Estimates, from a fitted model

# ML-estimated bandgap [eV]; ML-estimated bulk modulus K [GPa]; ML-estimated shear modulus [GPa]
V0.8In0.2Se, 0.32, 67, 34.5
Rb2LiInCl6 [Fm-3m], 5.1, 22.2, 11.6
Tl2Zn3Se4, 2.0, 33.4, 17.2
Ba4Ga0.96Cr0.04SbO8, 3.0, 101, 44.4
BaEr1.5La0.5Se4 [Pnma], 2.1, 55, 27.9
HfS1.68Te0.32, 1.1, 37.5, 25.2
C0.96N0.04, 2.1, 125, 102
Al0.36Cd0.9Sb0.1Te0.64, 1.4, 39.5, 16.5
WCr(SbO4)2, 2.1, 80, 56
SbMoSF9, 3.3, 12.4, 7.1
FeZnMo2.85W0.15O8, 1.2, 164, 63
Sr0.02Ca0.98Te, 3.8, 41.4, 26.2
Tl2Zr(PS3)2 [P-3], 2.0, 26.0, 14.1
Ga4As2Te2S, 1.4, 47.6, 27.0
Sn2SbS1.86Se0.14Cl3 [Cmcm], 1.9, 24.2, 12.5
RbPb0.1Sn0.9I3, 1.3, 14.0, 7.2